According to ML-r2SCAN+rVV10, Sr3GeO(100) surface in Pm-3m, cubic has a surface energy per unit area of 0.88 J/m2. According to ML-r2SCAN meta-GGA, Hf3ZrN2(001) surface in Pm, monoclinic has a surface energy per unit area of 2.33 J/m2.